- AlCaO6SrTa [C2/c]: ML-DFT-PBEsol predicted band gap Eg 3.8 eV
- Cr3SiSr [Pmma]: ML-DFT (r2SCAN) predicted band gap Eg 0.0 eV
- CaCs2O7Zn5 [R-3]: ML-r2SCAN+rVV10 predicted band gap Eg 2.3 eV
- BaPt6Y5 [Immm]: ML-DFT (r2SCAN) predicted band gap Eg 0.0 eV
- AlC4Nb3Sc21Sn7 [P3m1]: ML-DFT (r2SCAN) predicted band gap Eg 0.0 eV
- F6Rb3Rh [P-1]: ML-DFT (r2SCAN) predicted band gap Eg 2.6 eV
- CoSb2Te4 [R3m]: ML-r2SCAN+D4 predicted band gap Eg 0.0 eV
- CCoLa2Pd [P4/mmm]: ML-DFT (r2SCAN) predicted band gap Eg 0.0 eV
- AsO16Si3Sr6Y [C2]: ML-DFT (r2SCAN) predicted band gap Eg 4.6 eV
- As4LiTe4 [P-3m1]: ML-r2SCAN+D4 predicted band gap Eg 0.0 eV
- B6O16Pb3Si2 [P-1]: ML-DFT (r2SCAN) predicted band gap Eg 4.4 eV
- C9H8MnO6 [P21]: ML-r2SCAN+rVV10 predicted band gap Eg 2.3 eV
- ZrNbMoS5 [C2/c]: ML-r2SCAN+rVV10 predicted band gap Eg 0.0 eV
- CoCu2Ni3 [P-3m1]: ML-DFT (r2SCAN) predicted band gap Eg 0.0 eV
- RbBiO4 [I41md]: ML-DFT (r2SCAN) predicted band gap Eg 1.2 eV
- Mg4Ni5 [I4/mmm]: ML-DFT (r2SCAN) predicted band gap Eg 0.0 eV